Rough figures, taken from calculations and perturbed at random.

What does approximate HSE give for the binding energy E_b for C_Ge⁰ + V_Ge⁻³ → (C_Ge-V_Ge)⁻³ (> 0 is attractive) of C on Ge's site next to a vacancy of Ge in diamond-cubic Ge (Fd-3m)? 0.1 eV.
We consider the vacancy-Sc pair (V_Mg–Sc_Mg) in MgO, for which the approximate r²SCAN binding energy E_b for Sc_Mg⁺¹ + V_Mg⁻² → (Sc_Mg-V_Mg)⁻¹ (> 0 is attractive) is 0.8 eV.
With exchange and correlation described by approximate r²SCAN, the binding energy E_b for Cl_O⁺¹ + N_O⁺¹ → (Cl_O-N_O)⁺² (> 0 is attractive) for the N-Cl pair (N_O–Cl_O) in baddeleyite (O2Zr) (remark: the host may rearrange around Cl_O–N_O(+2)) is about 0.7 eV.
Note on the vacancy-Ga pair (V_Sb–Ga_Sb) in GaSb (remark: Ga_Sb–v_Sb can rearrange into a lower defect; v_Sb can rearrange into a lower defect): binding energy E_b for Ga_Sb⁻² + V_Sb⁺¹ → (Ga_Sb-V_Sb)⁻¹ (> 0 is attractive) with approximate r²SCAN is 0.6 eV.
Here the binding energy E_b for N_O⁰ + Nb_Sn⁺¹ → (N_O-Nb_Sn)⁺¹ (> 0 is attractive) for the Nb-N pair (Nb_Sn–N_O) in rutile O2Sn (P42/mnm, tetragonal) is given by approximate HSE as about 0.2 eV.
The approximate HSE data give the binding energy E_b for Cl_S⁺¹ + H_i⁺¹ → (Cl_S-H_i)⁺² (> 0 is attractive) for Cl on S's site next to interstitial H in zinc-blende ZnS (F-43m) (remark: Cl_S–H_i(+2) is lower with its parts further apart) as about -0.18 eV.
Approximate HSE predicts the binding energy E_b for Hf_Al⁺¹ + Si_Al⁺¹ → (Hf_Al-Si_Al)⁺² (> 0 is attractive) for the Si-Hf pair (Si_Al–Hf_Al) in alpha-Al2O3 (R-3c, rhombohedral) to be about -0.72 eV.
For the P-Ge pair (P_Si–Ge_Si) in Si, the approximate r²SCAN binding energy E_b for Ge_Si⁰ + P_Si⁺¹ → (Ge_Si-P_Si)⁺¹ (> 0 is attractive) is 0.2 eV.
